NaSrVO4 shows an ML-estimated bulk modulus of around 65 GPa. CsGe₃O₂ shows an ML-estimated bandgap of around 2.34 eV.